crystal & space group & theory & remark & result \\
\hline
amorphous Co72Al19Ge9 oxide & - & ML-r²SCAN+rVV10 & a learned potential made the glass & ΔEf -2.0 eV per atom \\
C4H8Cl3ScO & P3, No. 143 & ML-HSE06 & - & predicted electronic band gap 5.6 eV \\